Surrogate-model predictions

Calculations on the nearest-neighbour pair of an interstitial Li atom and substitutional Bi on the Ge site in diamond-cubic Ge with ML-estimated HSE06 yield a binding energy of the complex formed via Bi_Ge(+1) + Li_i(+1) → Bi_Ge–Li_i(+2) of -0.28 eV.
Calculations on a complex of As substituting for Zn and substitutional C on the O sublattice in wurtzite ZnO in P63mc with estimated HSE06 yield a binding energy (positive if they attract) (As_Zn(+2) + C_O(0) → As_Zn–C_O(+2)) of 2.05 eV.
Calculations on Ga on Hf's site next to Sc on Hf's site in HfZrO4 in Pc (an ordered alloy) with ML-HSE06 yield a neutral-state association energy of 0.82 eV.
Calculations on interstitial Cr next to interstitial Li in monoclinic ZrO2 with ML-estimated HSE06 yield a binding energy (positive if they attract) (between neutral defects) of 0.78 eV.
With surrogate HSE06, we obtain for the 1NN complex of the N_O substitutional defect with Ag occupying one Si site in Si2N2O in Cmc21 a fixed-charge binding energy (q = -4) of -1.91 eV.
Calculations on a complex of nitrogen substituting for arsenic and phosphorus in place of one arsenic atom in zinc-blende AlAs with estimated HSE06 yield a defect-pair binding energy for N_As(0) + P_As(0) → N_As–P_As(0) of 0 eV.
With ML-predicted HSE06, we obtain for a nearest-neighbor pair of the oxygen vacancy and gallium substituting for indium in bixbyite In2O3 in Ia-3 a binding energy (positive if they attract) (between neutral defects) of 0.41 eV.
Calculations on a K_i interstitial beside Re substituting for W in 2H-WSe2 in P63/mmc with estimated HSE06 yield a charge-neutral pair binding energy of 0.43 eV.
Calculations on Sc on the Sr sublattice and substitutional Ta on the Ti site on neighbouring sites in tetragonal SrTiO3 in I4/mcm with ML-predicted HSE06 yield a binding energy (positive if they attract) (Sc_Sr(+1) + Ta_Ti(+1) → Sc_Sr–Ta_Ti(+2)) of -0.06 eV.
Calculations on the Cr_i-N_i complex in wurtzite BeO with ML-estimated HSE06 yield a binding energy associated with Cr_i(+3) + N_i(+2) → Cr_i–N_i(+5) of -2.74 eV.
Calculations on a complex of Cu substituting for Si and a Si vacancy in 3C-SiC with ML-predicted HSE06 yield a complex binding energy, Cu_Si(0) + v_Si(0) → Cu_Si–v_Si(0) of 0.85 eV.
With ML-HSE06, we obtain for Sb occupying one Ge site with a single Cu atom replacing Si as its nearest neighbour in zinc-blende SiGe (an ordered alloy) a binding energy (positive if they attract) (Cu_Si(-2) + Sb_Ge(+1) → Cu_Si–Sb_Ge(-1)) of 1 eV.
With estimated HSE06, we obtain for substitutional Sr on the Ga site adjacent to the N interstitial in β-Ga2O3 an equilibrium binding energy at the conduction band's bottom of -0.13 eV.
With ML-estimated HSE06, we obtain for an O interstitial beside Mg replacing a Si atom in α-quartz SiO2 an energy released by the reaction Mg_Si(-2) + O_i(0) → Mg_Si–O_i(-2) of 0.6 eV.
Calculations on a complex of a Mn atom occupying an Al site and Si in place of one Al atom in wurtzite AlN with ML-estimated HSE06 yield an equilibrium binding energy at the valence band's top of -1.09 eV.
Calculations on magnesium replacing a tungsten atom next to zirconium at a tungsten site in 2H-WS2 with ML-HSE06 yield a binding energy of the complex formed via Mg_W(-1) + Zr_W(-1) → Mg_W–Zr_W(-2) of 0.45 eV.